Machine-learning estimates for real and hypothetical materials (not calculations)

Calculations on YFe4Si (Cmmm) with ML-r2SCAN yield a plasma frequency of 3.56 eV.

Calculations on Mg4PtSn (C2/c) with ML-r2SCAN, from the Fermi surface yield a mean plasma frequency of 3.77 eV.